# Estimates from a network trained on simulations for known or invented materials (not simulated directly)

KTlMgF₄ [I4mm, No. 107], (103) slab, from the bulk band edges by ML-HSE06 → VBM depth below vacuum 6.9 eV